Estimates for ideal, clean interfaces

## CoSn2 (110) (I4/mcm)/Nb (110) (Im-3m) interface
estimated r2SCAN+rVV10 results
work of separation per unit area: 3.21 J/m^2

## Imma Ca3GeO(121) on Fm-3m Rb2PtCl6(110)
estimated r2SCAN+rVV10 results
work of separation per unit area: 1.46 J/m^2

## Pm-3m KMgF3(110) on Pnma LaGaO3(001)
estimated r2SCAN+rVV10 results
work of separation per unit area: 2.08 J/m^2

## HfO2 (001) (P42/nmc)/RbCl (100) (Fm-3m) interface
estimated r2SCAN+rVV10 results
work of separation per unit area: 0.34 J/m^2

## Pb (111)/BN (110) (zinc blende type)
estimated r2SCAN+rVV10 results
remark: this method failed its lab check
interface separation energy: 0.61 J/m^2

## I4/mmm Ca4As2O(101) on P-3m1 CaCd2As2(10-11)
estimated r2SCAN+rVV10 results
work of separation per unit area: 1.37 J/m^2

## Pm-3m YAg(111) on Pnma Cr3C(010)
estimated r2SCAN+rVV10 results
work of separation per unit area: 3.61 J/m^2

## SiC (110) (F-43m)/LaN (100) (Fm-3m) interface
estimated r2SCAN+rVV10 results
work of separation per unit area: 1.53 J/m^2

## CrB4 (100) (Pnnm)/WSi2 (101) (I4/mmm) interface
estimated r2SCAN+rVV10 results
work of separation per unit area: 4.05 J/m^2

## Ir (001)/TaN (110) (rock salt type)
estimated r2SCAN+rVV10 results
remark: this method has passed no lab check, and failed one on pairs that react
interface separation energy: 4.78 J/m^2

## Fm-3m Co(100) on Pm-3m AuZn(111)
estimated r2SCAN+rVV10 results
work of separation per unit area: 3.16 J/m^2

## Al(111) on PtSi(111) (MnP structure)
estimated r2SCAN+rVV10 results
remark: this method has passed no lab check, and failed one on pairs that react
interface separation energy: 2.51 J/m^2

## BiPO4 (10-10) (P3121)/Rb2S5 (001) (P212121) interface
estimated r2SCAN+rVV10 results
work of separation per unit area: 0.51 J/m^2

## YbIn (111) (Pm-3m)/C (0001) (P63/mmc) interface
estimated r2SCAN+rVV10 results
work of separation per unit area: 0.84 J/m^2

## I4/mmm Gd2BiO2(101) on C2/c BiO2(100)
estimated r2SCAN+rVV10 results
remark: this method failed a lab check: work of separation
work of separation per unit area: 2.78 J/m^2

## Ti (10-11) (P63/mmc)/SnS (100) (Pnma) interface
estimated r2SCAN+rVV10 results
remark: this method failed a lab check: work of separation
work of separation per unit area: 2.7 J/m^2

## Ti2O3 (0001) (R-3c)/LuMg (100) (Pm-3m) interface
estimated r2SCAN+rVV10 results
work of separation per unit area: 2.54 J/m^2

## ZrS3 (001) (P21/m)/Ge (100) (Fd-3m) interface
estimated r2SCAN+rVV10 results
work of separation per unit area: 0.61 J/m^2

## ScAs (100) (Fm-3m)/Nb2Se (001) (C2/m) interface
estimated r2SCAN+rVV10 results
work of separation per unit area: 0.85 J/m^2

## VRh3 (100) (Pm-3m)/Rh2P (110) (Fm-3m) interface
estimated r2SCAN+rVV10 results
work of separation per unit area: 4.62 J/m^2

## I4/mmm WSi2(101) on Fm-3m Al(111)
estimated r2SCAN+rVV10 results
work of separation per unit area: 2.37 J/m^2

## Sr(001) on NbC(001) (rock salt structure)
estimated r2SCAN+rVV10 results
remark: this method has passed no lab check, and failed one on pairs that react
interface separation energy: 1.38 J/m^2

## IrO2 (100) (P42/mnm)/SrSi6N8 (100) (Imm2) interface
estimated r2SCAN+rVV10 results
remark: this method failed a lab check: work of separation
work of separation per unit area: 2.86 J/m^2

## CoSn2 (101) (I4/mcm)/TaO2 (100) (P42/mnm) interface
estimated r2SCAN+rVV10 results
work of separation per unit area: 0.87 J/m^2

## BeS (110) (F-43m)/Si2N2O (010) (Cmc21) interface
estimated r2SCAN+rVV10 results
work of separation per unit area: 1.93 J/m^2

## VN (100) (Fm-3m)/V3Sn (111) (Pm-3n) interface
estimated r2SCAN+rVV10 results
work of separation per unit area: 3.19 J/m^2

## Sb2TeSe2 (0001) (R3m)/ZnSe (111)A (F-43m) interface
estimated r2SCAN+rVV10 results
work of separation per unit area: 0.32 J/m^2

## LuRh2 (111) (Fd-3m)/LaAlO3 (0001) (R-3c) interface
estimated r2SCAN+rVV10 results
remark: this method failed a lab check: work of separation
work of separation per unit area: 2 J/m^2

## Pb (111)/rhenium diboride-type ReB2 (11−20)
estimated r2SCAN+rVV10 results
remark: this method has passed no lab check, and failed one on pairs that react
interface separation energy: 2.14 J/m^2

## CoPt (100) (P4/mmm)/SnSb2Te4 (0001) (R-3m) interface
estimated r2SCAN+rVV10 results
remark: this method failed a lab check: work of separation
work of separation per unit area: 2.12 J/m^2

## P63/mcm Y5Si3(10-10) on Pmc21 InGaN2(010) [wurtzite (10-10)]
estimated r2SCAN+rVV10 results
remark: this method failed a lab check: work of separation
work of separation per unit area: 2.68 J/m^2

## LaZn (110) (Pm-3m)/FePd (001) (P4/mmm) interface
estimated r2SCAN+rVV10 results
work of separation per unit area: 3 J/m^2